Learned estimates of DFT results for materials that may not exist:

When the PbSnO$_{3}$/BiLuO$_{3}$ heterojunction, strained to Y$_{0.5}$Bi$_{0.5}$Ga$_{0.75}$Lu$_{0.25}$O$_{3}$ (001) is calculated with an ML model of a dielectric-dependent hybrid+SOC (remark: this method failed a lab check), the electron barrier from the first layer into the second is 1.0 eV.

We ran an ML model of a dielectric-dependent hybrid+SOC on BaZr0.5Ti0.5O3/LaLuO3 on YLuO3(001) (remark: this method failed a lab check) and found that its electron barrier from the first layer into the second is 3.0 eV.

We ran an ML model of a dielectric-dependent hybrid+SOC on PbHfO3/PbZrO3 on SrSn0.25Ti0.75O3(001) (remark: this method failed a lab check) and found that its electron barrier from the first layer into the second is 0.1 eV.

We ran an ML model of a dielectric-dependent hybrid+SOC on β-In0.25Ga1.75O3/β-La1.5Lu0.5O3 on β-Al0.25In0.25Ga1.5O3(001) (remark: this method failed a lab check) and found that its electron barrier from the first layer into the second is 2.3 eV.

We ran an ML model of a dielectric-dependent hybrid+SOC on the β-Al$_{0.25}$In$_{0.25}$Ga$_{1.5}$O$_{3}$/β-Al$_{1.5}$Ga$_{0.5}$O$_{3}$ heterojunction, strained to β-Al$_{0.25}$Ga$_{1.75}$O$_{3}$ (−201) (remark: this method failed a lab check) and found that its electron barrier from the first layer into the second is 1.1 eV.

When the KTaO$_{3}$/SrHf$_{0.75}$Ti$_{0.25}$O$_{3}$ heterojunction, strained to SrSnO$_{3}$ (001) is calculated with an ML model of a dielectric-dependent hybrid+SOC (remark: this method failed a lab check), the electron barrier from the first layer into the second is 1.0 eV.

We ran an ML model of a dielectric-dependent hybrid+SOC on the β-AlIn$_{0.5}$Ga$_{0.5}$O$_{3}$/β-Al$_{0.5}$Ga$_{1.5}$O$_{3}$ heterojunction, strained to β-Al$_{0.25}$Ga$_{1.75}$O$_{3}$ (−201) (remark: this method failed a lab check) and found that its electron barrier from the first layer into the second is 0.1 eV.

We ran an ML model of a dielectric-dependent hybrid+SOC on the β-Al$_{1.25}$In$_{0.25}$Ga$_{0.5}$O$_{3}$/β-AlIn$_{0.25}$Ga$_{0.75}$O$_{3}$ heterojunction, strained to β-Ga$_{2}$O$_{3}$ (−201) (remark: this method failed a lab check) and found that its electron barrier from the first layer into the second is -0.1 eV.

When the LaGa$_{0.25}$Sc$_{0.75}$O$_{3}$/Ba$_{0.5}$Sr$_{0.5}$GeO$_{3}$ heterojunction, strained to SrTiO$_{3}$ (001) is calculated with an ML model of a dielectric-dependent hybrid+SOC (remark: this method failed a lab check), the electron barrier from the first layer into the second is -4.0 eV.

When the PbZr$_{0.25}$Ge$_{0.75}$O$_{3}$/Ba$_{0.5}$Ca$_{0.5}$Hf$_{0.75}$Ge$_{0.25}$O$_{3}$ heterojunction, strained to LaAl$_{0.75}$Sc$_{0.25}$O$_{3}$ (001) is calculated with an ML model of a dielectric-dependent hybrid+SOC (remark: this method failed a lab check), the electron barrier from the first layer into the second is 1.9 eV.

We ran an ML model of a dielectric-dependent hybrid+SOC on the K$_{0.5}$Ag$_{0.5}$Ta$_{0.75}$Nb$_{0.25}$O$_{3}$/Ba$_{0.5}$Pb$_{0.5}$Zr$_{0.75}$Hf$_{0.25}$O$_{3}$ heterojunction, strained to LaInO$_{3}$ (001) (remark: this method failed a lab check) and found that its electron barrier from the first layer into the second is 1.4 eV.

When SrZrO3/LaAl0.5Ga0.5O3 on KTaO3(001) is calculated with an ML model of a dielectric-dependent hybrid+SOC (remark: this method failed a lab check), the electron barrier from the first layer into the second is 0.0 eV.

When β-Al0.5In0.25Ga1.25O3/β-Al0.5In0.5GaO3 on β-Al0.25Ga1.75O3(010) is calculated with an ML model of a dielectric-dependent hybrid+SOC (remark: this method failed a lab check), the electron barrier from the first layer into the second is -0.4 eV.

When the CaHfO$_{3}$/K$_{0.5}$Ag$_{0.5}$Ta$_{0.25}$Nb$_{0.75}$O$_{3}$ heterojunction, strained to BaTiO$_{3}$ (001) is calculated with an ML model of a dielectric-dependent hybrid+SOC (remark: this method failed a lab check), the electron barrier from the first layer into the second is -3.2 eV.

We ran an ML model of a dielectric-dependent hybrid+SOC on the SrHf$_{0.25}$Sn$_{0.75}$O$_{3}$/PbHf$_{0.5}$Ge$_{0.5}$O$_{3}$ heterojunction, strained to SrSnO$_{3}$ (001) (remark: this method failed a lab check) and found that its electron barrier from the first layer into the second is -0.7 eV.

We ran an ML model of a dielectric-dependent hybrid+SOC on SrHf0.5Sn0.5O3/La0.5Bi0.5Lu0.5Y0.5O3 on Ba0.5Pb0.5HfO3(001) (remark: this method failed a lab check) and found that its electron barrier from the first layer into the second is -1.1 eV.

When the BaSn$_{0.75}$Ti$_{0.25}$O$_{3}$/BaSnO$_{3}$ heterojunction, strained to BaZr$_{0.75}$Ti$_{0.25}$O$_{3}$ (001) is calculated with an ML model of a dielectric-dependent hybrid+SOC (remark: this method failed a lab check), the electron barrier from the first layer into the second is -1.4 eV.

We ran an ML model of a dielectric-dependent hybrid+SOC on the β-Al$_{1.5}$Ga$_{0.5}$O$_{3}$/β-Al$_{1.25}$Ga$_{0.75}$O$_{3}$ heterojunction, strained to β-AlIn$_{0.5}$Ga$_{0.5}$O$_{3}$ (001) (remark: this method failed a lab check) and found that its electron barrier from the first layer into the second is -0.2 eV.

We ran an ML model of a dielectric-dependent hybrid+SOC on the PbTiO$_{3}$/YLuO$_{3}$ heterojunction, strained to Sr$_{0.5}$Pb$_{0.5}$SnO$_{3}$ (001) (remark: this method failed a lab check) and found that its electron barrier from the first layer into the second is 3.4 eV.

We ran an ML model of a dielectric-dependent hybrid+SOC on the CaHf$_{0.75}$Zr$_{0.25}$O$_{3}$/NaTa$_{0.25}$Sb$_{0.75}$O$_{3}$ heterojunction, strained to NdScO$_{3}$ (001) (remark: this method failed a lab check) and found that its electron barrier from the first layer into the second is -2.9 eV.

When SrTiO3/Ba0.5Ca0.5HfO3 on SrTiO3(001) is calculated with an ML model of a dielectric-dependent hybrid+SOC (remark: this method failed a lab check), the electron barrier from the first layer into the second is 1.9 eV.

When the PbTiO$_{3}$/PbHfO$_{3}$ heterojunction, strained to SrZr$_{0.75}$Sn$_{0.25}$O$_{3}$ (001) is calculated with an ML model of a dielectric-dependent hybrid+SOC (remark: this method failed a lab check), the electron barrier from the first layer into the second is 0.9 eV.

When the β-Al$_{0.75}$In$_{0.25}$GaO$_{3}$/β-Al$_{1.25}$In$_{0.5}$Ga$_{0.25}$O$_{3}$ heterojunction, strained to β-Al$_{0.5}$Ga$_{1.5}$O$_{3}$ (001) is calculated with an ML model of a dielectric-dependent hybrid+SOC (remark: this method failed a lab check), the electron barrier from the first layer into the second is 0.0 eV.

When the SrZrO$_{3}$/NaTa$_{0.25}$Sb$_{0.75}$O$_{3}$ heterojunction, strained to LSAT (001) is calculated with an ML model of a dielectric-dependent hybrid+SOC (remark: this method failed a lab check), the electron barrier from the first layer into the second is -1.8 eV.